Surrogate-model predictions

monoclinic HfO2, Sc_Hf-Si_Hf pair
functional: surrogate HSE06
binding energy (attraction positive) for Sc_Hf(-1) + Si_Hf(-2) → Sc_Hf–Si_Hf(-3): -0.19 eV